Estimates, from a fitted model

For each compound: ML-estimated elastic constant C12 [gigapascals]; ML-estimated heat of formation [eV atom⁻¹]; ML-estimated heat conductivity [W/(cm K)]
Ga$_{13}$Yb = 38 -0.18 0.24
ZrHg$_{2}$ = 78 -0.29 0.17
KCaF$_{3}$ = 23 -3.74 0.044
Au$_{0.92}$Al$_{0.08}$ = 140 -0.06 0.77
PbS$_{2}$ = 57 -0.36 0.015
Ag2Se0.8Fe0.2 = 59 -0.09 0.0035
PdO$_{3}$ [Pm$\bar{3}$n] = 67 -0.16 0.15
Ho$_{3}$Fe$_{4}$Co$_{2}$ = 69 -0.20 0.12